formula	theory	ρ_mass [g/cm³]
a-Sb22Si4Se74	an ML model of a learned potential	4.73
amorphous 77.3SiO2–22.7Ta2O5 (mol%)	an ML model of a learned potential	3.95
a-As23Se70Te7	an ML model of a learned potential	4.33
a-Si0.74Al0.26O1.383N0.324	an ML model of a learned potential	2.52
amorphous 31.6Al2O3–56.6TiO2–11.8SiO2 (mol%)	an ML model of a learned potential	3.50
a-Si0.57La0.36Y0.07O1.254N0.354	an ML model of a learned potential	4.38
a-Si0.78Al0.22O1.698N0.128	an ML model of a learned potential	2.36
amorphous Al69Mg25Si6 oxide	an ML model of a learned potential	2.84
amorphous Al87Sb13 oxide	an ML model of a learned potential	3.34
a-Te47Sb28Se14S11	an ML model of a learned potential	5.51
amorphous As38S15Si6Ga32Se9	an ML model of a learned potential	4.28
a-Ge27Si29S44	an ML model of a learned potential	2.58